Values estimated by a neural network for known or invented materials (not first-principles results)

## Rb3TeF (P4/mbm)
ML-r2SCAN+rVV10 results
CBM effective mass: 0.32 mₑ

## CaCsSiTe3 (P-31m, trigonal)
ML-r2SCAN+rVV10 results
CBM effective mass: 0.49 mₑ

## Al2Na2Ge2Se7 (R3m, rhombohedral)
ML-r²SCAN results
CBM effective mass: 0.51 mₑ

## Er2YTbBr6 (P4bm, tetragonal)
ML-r2SCAN+rVV10 results
CBM effective mass: 0.96 mₑ

## Sc2MgF8 (C2/m, monoclinic)
ML-r²SCAN results
CBM effective mass: 5.6 mₑ

## RbPHSe3 (C2/m, monoclinic)
ML-r2SCAN+rVV10 results
CBM effective mass: 0.39 mₑ

## AgScSe2O8 (R-3, rhombohedral)
ML-r²SCAN results
CBM effective mass: 0.54 mₑ

## BaAs2Se4 (Pn-3m, cubic)
ML-r2SCAN+rVV10 results
CBM effective mass: 0.42 mₑ